trigonal Sb2Te (0001) deposited on columbite MgNb2O6 (110) by ML-r²SCAN+rVV10 with HSE06 band edges (remark: this method failed a lab check) => electron barrier 1.4 eV
CsTiPO4·H2O(010) surface (Pmn2_1) by ML-r²SCAN+U => surface energy 0.3 J/m2
NaHf2Ag3O6(101) surface (P4_2nm) by ML-DFT (PBEsol) => surface energy 0.8 J/m2
cubic Lu2O3 (110)/rhombohedral RbSmS2 (10-14) junction by ML-r²SCAN+rVV10 (remark: this method failed a lab check) => work of separation 1.0 J/m²
Ta6Al4Fe3Mo4(101) surface (Pnma) by ML-RPBE => adsorption energy of H by RPBE -0.9 eV
elemental manganese(310) surface (P4_132) by ML-DFT (r2SCAN) => surface energy 1.9 J/m2
monolayer HfS2 on In(001) by ML-r²SCAN+rVV10 => unrelaxed work of separation 0.5 J/m²
cubic TaN (100) deposited on cubic Gd2O3 (110) by ML-r²SCAN+rVV10 with HSE06 band edges (remark: this method failed a lab check; 4f levels left out) => electron barrier 1.1 eV
Nb2GeS2 homobilayer by ML-r²SCAN+rVV10 (remark: this method failed a lab check) => work of separation 0.41 J/m²
Ta3N5 (011) (pseudobrookite structure)/Pt (001) interface by ML-r²SCAN+rVV10 with HSE06 band edges => electron barrier 0.6 eV
Si0.73Zr0.16Al0.11O1.67N0.19 glass by ML-r²SCAN+rVV10 (remark: a learned potential made the glass) => Young's modulus 86 GPa
MgZrCo (Cmcm) by ML-DFT (r2SCAN) => plasma frequency 3.5 eV
Zn3Te2Se (Cc), substitutional Al on the Zn site (AlZn) by ML-r²SCAN+rVV10 with HSE06 band edges (remark: further charges may be stable) => transition level above valence band (+1/0) 2.2 eV
SiO2–Al2O3–Y2O3 glass (83.7 mol% SiO2, 13.4 mol% Al2O3, 2.9 mol% Y2O3) by ML-hybrid DFT (HSE06) (remark: a learned potential made the glass) => estimated gap with tail states 6.0 eV
Ca4HfAs4 (Pmn2_1), vacancy on the Ca sublattice (VCa), growth conditions most conducive to defect formation by ML-r²SCAN with HSE06 band edges (remark: further charges may be stable) => formation energy with Fermi level in mid gap 1.7 eV
Li5TlC12(BH4)2 (P21/m) by ML-r²SCAN+rVV10 => shear modulus 47 GPa
Si0.63Sr0.24B0.13O0.9N0.53 glass by ML-r²SCAN with HSE06's shift (remark: a learned potential made the glass; this method failed a lab check) => estimated Tauc gap 5.2 eV
W(B) alloy at 500 K by ML-DFT (r2SCAN) => free energy of segregation to grain boundaries -3.4 eV
CuPt5Se8 (C2/m), (100) surface by ML-DFT (r2SCAN) => work function 5.3 eV
ZrMnAu6 (P-3m1) by ML-DFT (r2SCAN) => formation energy -0.3 eV/atom
Sr3Sc2O5Se(102) surface (P4/mmm), from the bulk band edges by ML-DFT (r2SCAN) => ionization potential 3.5 eV
GaAl(PO4)2 (P1) by ML-DFT (r2SCAN) => electronic permittivity by r2SCAN 2.3
spinel ZnRh2O4 (100)/cubic GaAs (100), fit 2 by ML-r²SCAN+rVV10 with HSE06 band edges => valence offset (film less substrate) -1.0 eV
LiMnSb (P4/nmm) by ML-DFT (r2SCAN) (remark: without LO-TO splitting) => highest zone-center phonon 310 cm-1